ML-r2SCAN+rVV10 gives RbCdAsS3 (P21/c) an A^U of 1.15.

ML-r2SCAN meta-GGA gives Sr₂CuSbTe₆ (I4/mmm, tetragonal) an A^U of 2.41.

ML-r2SCAN meta-GGA predicts that Ca₂PtO₃ (Immm, orthorhombic) has an A^U of 1.91.

ML-r2SCAN meta-GGA gives Ba6Cu3Te (P1) an A^U of 0.74.

ML-r2SCAN meta-GGA gives Ca2Pd3ZnGe4 (P-4m2) an A^U of 0.44.

ML-r2SCAN meta-GGA predicts that Ag3Bi3SnSe8 (R-3m) has an A^U of 0.58.

ML-r2SCAN meta-GGA predicts that Ca2W3Si6 (P-62m) has an A^U of 0.128.

ML-r2SCAN meta-GGA gives Sr₃Pd₄P₄ (Immm, orthorhombic) an A^U of 0.141.

ML-r2SCAN meta-GGA gives SrLaAg₂Cu₄ (Amm2, orthorhombic) an A^U of 0.59.

ML-r2SCAN+rVV10 gives C₁₁H₇Co₂N₃O₇ (P1̄, triclinic) an A^U of 4.0.

ML-r2SCAN meta-GGA predicts that Ba₃LaMg₄ (P4/mmm, tetragonal) has an A^U of 1.69.

ML-r2SCAN+U gives SrY₂Mn₃O₉ (P3̄m1, trigonal) an A^U of 0.115.

ML-r2SCAN+rVV10 predicts that Sr₅Y₄ (Cmce, orthorhombic) has an A^U of 1.55.

ML-r2SCAN meta-GGA predicts that HfPt2Ga2 (Pmmn) has an A^U of 1.00.

ML-r2SCAN meta-GGA gives YV2Co2 (I4/mmm) an A^U of 0.146.

ML-r2SCAN+U gives Mn₁₃Bi₄Sb₂Si₂O₂₈ (C2/m, monoclinic) an A^U of 0.71.

ML-r2SCAN meta-GGA predicts that BaAg₃Zn₂ (Cmcm, orthorhombic) has an A^U of 0.63.

ML-r2SCAN meta-GGA gives SrCaNi₃Sb₄Pt (P3, trigonal) an A^U of 0.256.

ML-r2SCAN meta-GGA gives Zr2MnAlAu6 (P4/mmm) an A^U of 1.85.

ML-r2SCAN meta-GGA gives Pt2Si5Au (I4/mmm) an A^U of 1.83.

ML-r2SCAN+rVV10 gives Gd₃InI₃ (I4₁32, cubic) an A^U of 0.74.

ML-r2SCAN meta-GGA predicts that Ta₂Nb₂InIr₅ (P2/c, monoclinic) has an A^U of 0.51.

ML-r2SCAN meta-GGA gives Ag₃As₅O₉ (P2₁2₁2₁, orthorhombic) an A^U of 0.75.

ML-r2SCAN meta-GGA gives Sc₂PSe (Pnma, orthorhombic) an A^U of 0.198.

ML-r2SCAN meta-GGA predicts that V₈Ru₃Sc (P4/mmm, tetragonal) has an A^U of 0.219.

ML-r2SCAN+U gives Tb₃Ta₄Mn₂Hg₃O₁₅ (P4/mmm, tetragonal) an A^U of 2.09.

ML-r2SCAN meta-GGA predicts that HfPd₆Te (P4/mmm, tetragonal) has an A^U of 0.51.

ML-r2SCAN meta-GGA gives Zr₂Nb₃In₃Fe₄ (P4/mmm, tetragonal) an A^U of 0.45.

ML-r2SCAN+rVV10 predicts that TaMnTeS₃ (Pm, monoclinic) has an A^U of 5.5.

ML-r2SCAN meta-GGA predicts that In₄GeS₄ (C2, monoclinic) has an A^U of 1.25.

ML-r2SCAN meta-GGA gives V5GaB2 (I4/mcm) an A^U of 0.079.

ML-r2SCAN meta-GGA gives Pd₆Sb₂P (P6̄2m, hexagonal) an A^U of 2.03.